Machine-learning estimates, not calculations

formula & system & theory & migration barrier [eV] \\
\hline
hexagonal La$_2$O$_3$ & cadmium interstitial migration, neutral & surrogate r2SCAN meta-GGA & 0.82 \\